* C49-TiSi2/diamond (001) stack: ML-r2SCAN with HSE06 band edges (remark: this method failed a lab check) electron barrier 3.8 eV
* Mo2B/GaAs (001) stack: ML-r2SCAN with HSE06 band edges (remark: this method failed a lab check) electron barrier 0.6 eV
* TiTe/InAlAs2 (001) stack: ML-r2SCAN with HSE06 band edges (remark: this method failed a lab check) electron barrier 0.5 eV
* Sn4As3/3C-SiC (001) stack: ML-r2SCAN with HSE06 band edges (remark: this method failed a lab check) electron barrier 0.3 eV
* LuSi/O-terminated diamond (001) stack: ML-r2SCAN with HSE06 band edges (remark: this method failed a lab check) electron barrier 3.5 eV
* Hf2Ga/AlGaAs2 (110) stack: ML-r2SCAN with HSE06 band edges (remark: this method failed a lab check) electron barrier 0.7 eV
* PdSb/CdSe (0001) stack: ML-r2SCAN with HSE06 band edges (remark: this method failed a lab check) electron barrier 0.1 eV
* Hf2Pd/c-BN (001) stack: ML-r2SCAN with HSE06 band edges (remark: this method failed a lab check) electron barrier 3.0 eV
* AgZn/CdTe (110) stack: ML-r2SCAN with HSE06 band edges (remark: this method failed a lab check) electron barrier 0.3 eV
* HfMo2/AlGaAs2 (001) stack: ML-r2SCAN with HSE06 band edges (remark: this method failed a lab check) electron barrier 0.8 eV
* MnSi/CdTe (001) stack: ML-r2SCAN with HSE06 band edges (remark: this method failed a lab check) electron barrier 0.4 eV
* Zr2Ag/Si (001) stack, with segregated Al: ML-r2SCAN with HSE06 band edges (remark: this method failed a lab check) electron barrier 0.3 eV
* Pd on Si(111): ML-r2SCAN with HSE06 band edges (remark: this method failed a lab check) electron barrier 0.6 eV
* AuCu3 on AlN(10-10): ML-r2SCAN with HSE06 band edges (remark: this method failed a lab check) electron barrier 3.1 eV
* WRh3/diamond (110) stack: ML-r2SCAN with HSE06 band edges (remark: this method failed a lab check) electron barrier 4.3 eV
* ZrNi2Si2/GaN (0001) stack: ML-r2SCAN with HSE06 band edges (remark: this method failed a lab check) electron barrier 0.5 eV
* Au2Pb/4H-SiC (000-1) stack: ML-r2SCAN with HSE06 band edges (remark: this method failed a lab check) electron barrier 1.4 eV
* Au3Zn/AlGaAs2 (110) stack: ML-r2SCAN with HSE06 band edges (remark: this method failed a lab check) electron barrier 1.1 eV
* Y2C/3C-SiC (110) stack: ML-r2SCAN with HSE06 band edges (remark: this method failed a lab check) electron barrier 0.7 eV
* VPt2/Ge (001) stack: ML-r2SCAN with HSE06 band edges (remark: this method failed a lab check) electron barrier 0.7 eV
* MgGa2/InP (001) stack: ML-r2SCAN with HSE06 band edges (remark: this method failed a lab check) electron barrier 0.2 eV
* LaPd5/GaSb (001) stack: ML-r2SCAN with HSE06 band edges (remark: this method failed a lab check) electron barrier 0.3 eV
* Fe2P/SiGe (110) stack: ML-r2SCAN with HSE06 band edges (remark: this method failed a lab check) electron barrier 0.6 eV
* La3Se4 on AlGaN2(10-10): ML-r2SCAN with HSE06 band edges (remark: this method failed a lab check) electron barrier 1.4 eV